Rough figures, taken from calculations and perturbed at random

compound; space group; case; theory; remark; result
bulk 2H-WSe2; P6_3/mmc; B diffusing interstitially, -1 charge state; approximate DFT (r2SCAN); -; E_m in the (0 0 1) plane 1.41 eV
ordered zinc blende In0.5Ga0.5As; P-4m2; Hf diffusing interstitially, +2 charge state; approximate hybrid DFT (HSE06); -; E_m in the (0 0 1) plane 0.49 eV
Y3Al5O12; Ia-3d; Ti migration by the interstitial mechanism, garnet, charge +2, unpaired electrons: 2; approximate DFT (r2SCAN); -; ΔE_m for 3D migration 0.97 eV
wurtzite GaN; P6_3mc; Ca diffusing interstitially, +2 charge state; approximate hybrid DFT (HSE06); -; E_m in the (0 0 1) plane 1.29 eV
SnO2; P42/mnm; Au migration by the interstitial mechanism, rutile, charge +1; approximate DFT (r2SCAN); -; energy barrier for migration along [0 0 1] 0.35 eV
θ-Al2O3; C2/m; Li diffusing interstitially, +1 charge state; approximate DFT (r2SCAN); -; energy barrier for migration along [0 1 0] 0.27 eV
YOF; R-3m; Ni migration by the interstitial mechanism, rhombohedral, charge +2, unpaired electrons: 2; approximate DFT (r2SCAN); In r2SCAN the search met a form with two or more host atoms on other elements' sites, 2.5 eV under the path's top; E_m in the (0 0 1) plane 3.07 eV
HfSiO4; I41/amd; F migration by the interstitial mechanism, zircon-type, charge -1; approximate DFT (r2SCAN); -; energy barrier for migration along [0 0 1] 0.17 eV
anatase TiO2; I4_1/amd; Al diffusing interstitially, +3 charge state; approximate DFT (r2SCAN); -; ΔE_m for 3D migration 1.34 eV
rock salt MgO; Fm-3m; Ag diffusing interstitially, +1 charge state; approximate DFT (r2SCAN); -; ΔE_m for 3D migration 0.11 eV
4H-SiC; P6_3mc; vacancy-mediated Se diffusion on the Si sublattice, +1 charge state, unpaired electrons: 1; approximate DFT (r2SCAN); -; E_m in the (0 0 1) plane 6.02 eV
fluorite-type CaF2; Fm-3m; Co diffusing interstitially, +1 charge state, unpaired electrons: 2; approximate hybrid DFT (HSE06); -; ΔE_m for 3D migration 1.83 eV
zinc blende CdTe; F-43m; vacancy-mediated Ti diffusion on the Cd sublattice, neutral; approximate DFT (r2SCAN); -; ΔE_m for 3D migration 0.98 eV
wurtzite AlN; P6_3mc; Co diffusing interstitially, neutral, unpaired electrons: 1; approximate hybrid DFT (HSE06); The lowest form's or the saddle's largest moves, in the smaller cell and then in HSE06, add up to over 0.8 Å, so HSE06's value is less sure; E_m in the (0 0 1) plane 0.23 eV
polar orthorhombic HfO2; Pca2_1; B diffusing interstitially, +3 charge state; approximate DFT (r2SCAN); -; energy barrier for migration along [0 0 1] 0.33 eV
BN; F-43m; Si migration by the interstitial mechanism, zinc-blende, charge 0; approximate DFT (r2SCAN); At the highest saddle the closed shell isn't the lowest electronic state; ΔE_m for 3D migration 6.07 eV
ZnSe; F-43m; Fe migration by the interstitial mechanism, zinc-blende, charge +2, unpaired electrons: 4; approximate DFT (r2SCAN); -; ΔE_m for 3D migration 0.24 eV
zinc blende GaP; F-43m; Co diffusing interstitially, neutral, unpaired electrons: 1; approximate DFT (r2SCAN); The search reached its limit of time before it had tried every likely hop, so a lower path is likelier than usual; ΔE_m for 3D migration 0.41 eV
bixbyite Y2O3; Ia-3; vacancy-mediated In diffusion on the Y sublattice, -3 charge state; approximate DFT (r2SCAN); -; ΔE_m for 3D migration 2.31 eV
bulk 2H-MoS2; P6_3/mmc; Ru diffusing interstitially, neutral; approximate DFT (r2SCAN); "At the highest saddle the closed shell isn't the lowest electronic state; If the spin changes on the way, to 2 unpaired electrons, the barrier in r2SCAN could be as low as 0.87 eV; If the spin changes on the way, to 2 unpaired electrons, the barrier in HSE06 could be as low as 0.78 eV"; E_m in the (0 0 1) plane 1.3 eV
Nb; Im-3m; Ta migration by the vacancy mechanism, bcc, on Nb's site, paired with a vacancy of Nb; approximate DFT (r2SCAN); -; ΔE_m for 3D migration 0.59 eV
In2O3; Ia-3; Cl migration by the vacancy mechanism, bixbyite, on O's site, paired with a vacancy of O, charge +3; approximate DFT (r2SCAN); -; ΔE_m for 3D migration 2.64 eV
rutile GeO2; P4_2/mnm; Li diffusing interstitially, +1 charge state; approximate DFT (r2SCAN); -; energy barrier for migration along [0 0 1] 0.68 eV
zinc blende InP; F-43m; vanadium diffusing interstitially, +3 charge state, unpaired electrons: 2; approximate DFT (r2SCAN); The program warned of excitonic_instability at the lowest form or on the highest hop, so an electronic state may not be the lowest; ΔE_m for 3D migration 1.17 eV
rhombohedral LaAlO3; R-3c; Br diffusing interstitially, +1 charge state; approximate DFT (r2SCAN); -; ΔE_m for 3D migration 1.95 eV
zinc blende GaSb; F-43m; vacancy-mediated Hf diffusion on the Ga sublattice, -2 charge state; approximate DFT (r2SCAN); At the lowest form or the saddle a carrier is only weakly bound, and spreads over much of the supercell; ΔE_m for 3D migration 2.37 eV
β-Si3N4; P6_3/m; Ga diffusing interstitially, +1 charge state; approximate DFT (r2SCAN); -; energy barrier for migration along [0 0 1] 0.21 eV
BeO; P63mc; Ga migration by the vacancy mechanism, wurtzite, on Be's site, paired with a vacancy of Be, charge -1; approximate hybrid DFT (HSE06); -; E_m in the (0 0 1) plane 1.83 eV
ordered ferroelectric Hf0.5Zr0.5O2; Pc; Cu diffusing interstitially, +1 charge state; approximate hybrid DFT (HSE06); -; energy barrier for migration along [1 0 0] 1.1 eV
bixbyite Sc2O3; Ia-3; In diffusing interstitially, +1 charge state; approximate hybrid DFT (HSE06); -; ΔE_m for 3D migration 1.42 eV
rhombohedral LiTaO3; R3c; C diffusing interstitially, -2 charge state; approximate DFT (r2SCAN); The lowest form's or the saddle's largest moves, in the smaller cell and then in HSE06, add up to over 0.8 Å, so HSE06's value is less sure; ΔE_m for 3D migration 0.61 eV
rock salt TiC; Fm-3m; vacancy-mediated Au diffusion on the Ti sublattice; approximate DFT (r2SCAN); "The search reached its limit of time before it had tried every likely hop, so a lower path is likelier than usual; The C atoms round a vacancy of Ti can bond to each other in many ways, of which a search meets only some"; ΔE_m for 3D migration 6.18 eV